Estimates from a network trained on simulations for real and hypothetical materials (not calculations).

ML-DFT-r2SCAN run on La₃AgO₅(1 1 1) (I4₁32) finished: specific surface energy = 0.76 J/m²
ML-DFT-PBEsol run on BaRu4B4 (P42/n), (100) surface finished: specific surface energy = 1.77 J/m²
ML-DFT-r2SCAN run on Mg2TiWN4 (I-4m2), (116) surface finished: specific surface energy = 1.48 J/m²
ML-DFT-r2SCAN run on Cr₂V₃B₆(1 3 1) (Cmmm) finished: specific surface energy = 3.01 J/m²
ML-DFT-r2SCAN run on CoCu₃Ge₄(0 1 1) (Pm) finished: specific surface energy = 1.08 J/m²
ML-r2SCAN+rVV10 run on Hf4MgO2 (Cmcm), (023) surface finished: specific surface energy = 1.84 J/m²
ML-DFT-r2SCAN run on Cu2SnP (R-3m), (0001) surface finished: specific surface energy = 0.48 J/m²
ML-DFT-r2SCAN run on YNi₃(101̄0) (P6₃/mmc) finished: specific surface energy = 1.76 J/m²
ML-DFT-r2SCAN run on Lu₂Sc₄IrPdRu₈(1 1 1) (I4/mmm) finished: specific surface energy = 2.15 J/m²
ML-DFT-r2SCAN run on W₂Si₃(1 5 2) (Imm2) finished: specific surface energy = 2.31 J/m²
ML-DFT-r2SCAN run on BaCaPdTiO₆(3 1 1) (F4̄3m) finished: specific surface energy = 1.34 J/m²
ML-DFT-r2SCAN run on Bi₃Fe₃O₁₁(1 1 0) (Pn3̄) finished: specific surface energy = 0.75 J/m²
ML-DFT-r2SCAN run on Mg3P2O8 (C2/c), (111) surface finished: specific surface energy = 0.80 J/m²
ML-DFT-r2SCAN run on PrIrCl (R-3m), (02-27) surface finished: specific surface energy = 0.57 J/m²
ML-DFT-r2SCAN run on Ba2BiSbPt2 (P21), (100) surface finished: specific surface energy = 0.58 J/m²
ML-DFT-r2SCAN run on Sr₁₄BaBi(0001) (P6̄m2) finished: specific surface energy = 0.35 J/m²